| Compound | Symmetry | Case | Theory | Isotopically pure lattice thermal conductivity [W m⁻¹ K⁻¹] |
|---|---|---|---|---|
| GdFeGe2O7 | P21/c | at 300 K | ML-r²SCAN | 4.4 |